# Output of a DFT surrogate for materials that may not exist

amorphous Si0.55Al0.32La0.13O1.57N0.14
functional: ML-r2SCAN with HSE06's shift
remark: a learned potential made the glass; this method failed a lab check
estimated Tauc band gap: 6.05 eV

H5LaMg in #57
functional: ML-r2SCAN meta-GGA
me*: 0.74 m_e

a-HfO2 with an Ir3Re overlayer
functional: ML-r2SCAN meta-GGA
remark: a learned potential made the glass; this method failed a lab check
gate electrode EWF: 4.63 eV

ZrNiSi3 in C2
functional: ML-DFT (PBEsol)
estimated energy gap: 0.00 eV